formula; symmetry; theory; states at the Fermi level [per eV per atom]
BaMg3Pd2; Cmcm; ML-DFT-r2SCAN; 0.48
Ir10N9; C2/c; ML-DFT-r2SCAN; 0.40
Ag5Al8; I-43m; ML-DFT-r2SCAN; 0.27
Ti5AsAl6; Pmma; ML-DFT-r2SCAN; 0.55
RhZnAl4; I4_1/amd; ML-DFT-r2SCAN; 0.36
Ag7CoGa2; I4/mmm; ML-DFT-r2SCAN; 0.33
Mg2Zr4Mn9Ir9; P2_13; ML-DFT-r2SCAN; 0.43
Rh2TiIn; Fm-3m; ML-DFT-r2SCAN; 0.8